Calculated results with some random noise added

crystal; space group; case; functional; remark; result
monoclinic HfO2; -; H at an interstitial site paired with substitutional Nb on the Hf site at nearest-neighbour distance; approximate HSE06; -; equilibrium binding energy at the conduction band's bottom -0.05 eV
LaAlO3; -; As_i with charge -1, rhombohedral; approximate HSE06; r2SCAN's barrier changed by -0.35 eV from the smaller supercell to the larger, so it may not be converged in the cell's size; rate-limiting migration barrier (in all three dimensions) 0.61 eV
α-Al2O3; -; Hf on Al's site next to Zr on Al's site; approximate HSE06; -; energy released by the reaction Hf_Al(+1) + Zr_Al(+1) → Hf_Al–Zr_Al(+2) -0.48 eV
InGaAs2; -; interstitial Si atom with charge +2, ordered zinc-blende; approximate r2SCAN; -; migration barrier (within the (0 0 1) plane) 0.85 eV
rutile GeO2; -; Ga substituting for Ge next to Ga at a Ge site; approximate HSE06; -; transition level above valence band (0/-1) 0.52 eV
zinc-blende GaAs; -; Zn on Ga's site next to interstitial H; approximate HSE06; at or just beyond a band edge in HSE06; position of the 0/-2 level above the VBM 0.9 eV
wurtzite ZnO; -; S occupying one O site and Ga occupying one Zn site on neighbouring sites; approximate HSE06; -; binding energy, neutral complex from neutral partners -0.47 eV
4H-SiC; -; nearest-neighbour configuration of the Al_Si substitutional defect and interstitial F; approximate HSE06; -; energy released by the reaction Al_Si(-1) + F_i(+1) → Al_Si–F_i(0) 1.05 eV
zinc-blende GaP; F-43m; N_P-V_P complex; approximate HSE06; N_P–v_P can rearrange into a lower defect; thermodynamic charge transition level (+1/-1) from the valence band 1.19 eV
fluorite CaF2; -; La_Ca-H_i pair; approximate HSE06; La_Ca–H_i(+2) is lower with its parts further apart; reaction energy gain for La_Ca(+1) + H_i(+1) → La_Ca–H_i(+2) -1.29 eV
silicon; -; nearest-neighbor pair of Pt replacing a Si atom and a Bi atom occupying a Si site; approximate HSE06; Bi_Si–Pt_Si(-1) has rearranged away from the named sites; binding energy for E_F pinned at the conduction band's bottom 0.86 eV
wurtzite AlN; -; Ge on Al's site next to O on N's site; approximate HSE06; -; transition level above valence band (0/-2) 5.28 eV
bixbyite In2O3; Ia-3; one C atom in place of a host O atom adjacent to the C-on-O substitution; approximate HSE06; a level of C_O–C_O may be missing; binding energy (positive if they attract) (C_O(+2) + C_O(+2) → C_O–C_O(+4)) 3.16 eV
HfZrO4; Pc; F replacing an O atom next to substitutional La on the Zr sublattice, an ordered alloy; approximate HSE06; "F_O–La_Zr(-2) has rearranged away from the named sites; the host may rearrange around F_O–La_Zr(-2)"; transition level for 0/-2 relative to the VBM 5.31 eV
hafnon, HfSiO4; -; Al atom at an interstitial site with charge +3; approximate r2SCAN; -; long-range migration barrier (along [0 0 1]) 0.42 eV
β-Ga2O3; -; F_O-Mg_Ga pair; approximate HSE06; -; binding energy for F_O(+1) + Mg_Ga(-1) → F_O–Mg_Ga(0) 0.65 eV
wurtzite GaN; P63mc; first-neighbour pair formed by a single B atom replacing Ga and a single Cd atom replacing Ga; approximate HSE06; -; ε(+1/0) − E_V -0.26 eV
zircon, ZrSiO4; -; P_Si substitutional defect and the F-on-O substitution on neighbouring sites; approximate HSE06; "some electrons of F_O–P_Si(-4) may be the host's own; the host may rearrange around F_O(-1); some electrons of P_Si(-3) may be the host's own"; binding energy associated with F_O(-1) + P_Si(-3) → F_O–P_Si(-4) 2.02 eV
monoclinic ZrO2; -; Si at a Zr site; approximate HSE06; -; transition level above valence band (+1/0) 0.83 eV
quartz (SiO2); P3221; Al on Si's site next to N on O's site; approximate HSE06; -; energy gain upon Al_Si(-1) + N_O(-1) → Al_Si–N_O(-2) -1.94 eV
zinc-blende AlAs; -; interstitially diffusing H [+1]; approximate HSE06; -; rate-limiting migration barrier (in all three dimensions) 0.62 eV
sinoite (Si2N2O); -; nearest-neighbor pair of a hydrogen atom at an interstitial site and a vacancy on the silicon site; approximate HSE06; "the host may rearrange around v_Si–H_i(-1); the host may rearrange around v_Si(-2); v_Si can rearrange into a lower defect"; binding energy associated with v_Si(-2) + H_i(+1) → v_Si–H_i(-1) 3.8 eV
cubic diamond (C); -; nearest-neighbour configuration of As on the C sublattice and P substituting for C; approximate HSE06; "As_C–P_C(0) has rearranged away from the named sites; the host may rearrange around As_C–P_C(0)"; binding energy of the complex formed via As_C(0) + P_C(0) → As_C–P_C(0) 1.68 eV
SiGe, ordered as zinc blende (the real alloy is random); -; complex of B at a Si site and C in place of one Si atom; approximate HSE06; "B_Si–C_Si(-1) can rearrange into a lower defect; B_Si(-1) can rearrange into a lower defect; C_Si(0) can rearrange into a lower defect"; binding energy (positive if they attract) (between neutral defects) 0.16 eV